Estimated by a model fitted to DFT

compound, method, remark, work of separation [J/m^2]
Fm-3m ScS(100) on an I4/mcm Ta2B(101) substrate, ML-estimated r2SCAN+rVV10, -, 2.9
Pm-3m ScPt(111) on a Pnnm FeP2(101) substrate, ML-estimated r2SCAN+rVV10, this method failed a lab check: work of separation, 2.8
Pm-3n Nb3Sn(100) on Fm-3m HfN(100), ML-estimated r2SCAN+rVV10, -, 2.9
R3m InSe(0001) on a F-43m InP(110) substrate, ML-estimated r2SCAN+rVV10, -, 0.2
I41md NbAs(101) on a R-3m KTbS2(0001) substrate, ML-estimated r2SCAN+rVV10, this method failed a lab check: work of separation, 0.3
P63/mmc Sm(0001) on Cmcm LaRh(111), ML-estimated r2SCAN+rVV10, -, 2
Fm-3m SrF2(110) on a P63/mmc YSF(10-10) substrate, ML-estimated r2SCAN+rVV10, -, 0.5
Fd-3m YPt2(110) on Pm-3m Cu3Au(100), ML-estimated r2SCAN+rVV10, -, 3.2
P4/mmm TiAl(001) on a R-3m Bi2GeTe4(0001) substrate, ML-estimated r2SCAN+rVV10, this method failed a lab check: work of separation, 2.6
Pm-3m Cu3Au(100) on a Fm-3m Cs2TeBr6(100) substrate, ML-estimated r2SCAN+rVV10, this method failed a lab check: work of separation, 0.4
Fm-3m Ca(111) on a R-3m RbHoO2(0001) substrate, ML-estimated r2SCAN+rVV10, this method failed a lab check: work of separation, 0.2
R-3c InF3(10-14) on a Fm-3m K2S(110) substrate, ML-estimated r2SCAN+rVV10, -, 1.6
P-421c Pd4S(001) on a 4H SiC(11-20) substrate, ML-estimated r2SCAN+rVV10, this method failed a lab check: work of separation, 3.6
Pbcn AlTaO4(010) on a P-3m1 SnSe2(0001) substrate, ML-estimated r2SCAN+rVV10, -, 0.4
R-3m PdCoO2(0001) on a P63/m Si3N4(10-10) substrate, ML-estimated r2SCAN+rVV10, this method failed a lab check: work of separation, 3.9
Ni(111) on Sc2Si2O7(110) (thortveitite structure), ML-estimated r2SCAN+rVV10, this method failed a lab check: a work of adhesion's change between two substrates, 1.1
Cmcm VB(010) on I41md NbAs(101), ML-estimated r2SCAN+rVV10, -, 3.9
P63/mmc Li3P(0001) on a P-3m1 MgO2H2(0001) substrate, ML-estimated r2SCAN+rVV10, -, 0.6
Al(111) on WO3(010) (monoclinic tungsten trioxide structure), ML-estimated r2SCAN+rVV10, this method failed a lab check: a work of adhesion's change between two substrates, 1.6
Pnma BaCu2Se2(001) on a R-3 Y6WO12(10-11) substrate, ML-estimated r2SCAN+rVV10, -, 1.6
Pm-3m Pd3Sn(100) on an I4/mcm Hf2Si(211) substrate, ML-estimated r2SCAN+rVV10, -, 4.3
Im-3m Li(100) on a F-43m ScPtSb(100) substrate, ML-estimated r2SCAN+rVV10, this method failed a lab check: work of separation, 1.6
I4/mmm Sr2TiO4(001) on a P-3m1 La2O2Se(01-11) substrate, ML-estimated r2SCAN+rVV10, -, 1.1
P63/mcm Ta5N6(0001) on a P63/mmc Cd(0001) substrate, ML-estimated r2SCAN+rVV10, -, 1.9